Formula  Symmetry  Theory  Result
In5Ag4Ca2  Fmmm, #69  ML-r2SCAN  states at Fermi level with spin-orbit coupling 0.324 per eV per atom
Mg2NF  Pna21, #33  ML-r2SCAN + SOC  r2SCAN gap with the coupling 2.81 eV